Machine-learning estimates, not calculations

formula	theory	remark	ideal work of separation [J m-2]
film of Ti₉Se₂(100) (Pbam) on Nb₃B₄(001) (Immm)	ML-estimated r2SCAN+rVV10	-	4.48
strontium(111) on barium tungstate (101)	ML-estimated r2SCAN+rVV10	this method failed a lab check: a work of adhesion's change between two substrates	0.75
Fd-3m YNi2(111) on Im-3m Nb(110)	ML-estimated r2SCAN+rVV10	-	3.22
film of tantalum diarsenide (201̄) (C2/m) on sodium bifluoride (011̄2) (R3̄m)	ML-estimated r2SCAN+rVV10	this method failed a lab check: work of separation	0.38
film of titanium diboride (0001) (P6/mmm) on calcium hexafluoroplatinate (011̄2) (R3̄)	ML-estimated r2SCAN+rVV10	this method failed a lab check: work of separation	6.44
film of strontium(0001) (P6₃/mmc) on RbLaS₂(101̄1) (R3̄m)	ML-estimated r2SCAN+rVV10	this method failed a lab check: work of separation	0.52
aluminum(001) on potassium magnesium fluoride (110)	ML-estimated r2SCAN+rVV10	this method failed a lab check: a work of adhesion's change between two substrates	0.58
film of lithium(111) (Im3̄m) on tin tungstate (010) (Pnna)	ML-estimated r2SCAN+rVV10	this method failed a lab check: work of separation	2.16
W(110) on GeO2(101) (rutile structure)	ML-estimated r2SCAN+rVV10	this method failed a lab check: a work of adhesion's change between two substrates	3.18
film of terbium monotelluride (100) (Fm3̄m) on TaRu(101) (P4/mmm)	ML-estimated r2SCAN+rVV10	-	2.01
film of copper germanium selenide (010) (Cc) on Cu₃VS₄(110) (P4̄3m)	ML-estimated r2SCAN+rVV10	-	0.84
film of tin(101) (I4₁/amd) on V₆Si₅(011) (Ibam)	ML-estimated r2SCAN+rVV10	-	2.06
film of diplatinum silicide (100) (I4/mmm) on Cu₂CdSiS₄(110) (Pmn2₁)	ML-estimated r2SCAN+rVV10	this method failed a lab check: work of separation	0.93
Cmcm ScGe(111) on Fm-3m LaP(100)	ML-estimated r2SCAN+rVV10	this method failed a lab check: work of separation	1.25
film of scandium tantalate (110) (P2/c) on hafnium oxide (100) (Pca2₁)	ML-estimated r2SCAN+rVV10	-	2.04
film of trivanadium silicide (100) (Pm3̄n) on Cu₁₅Si₄(100) (I4̄3d)	ML-estimated r2SCAN+rVV10	-	3.87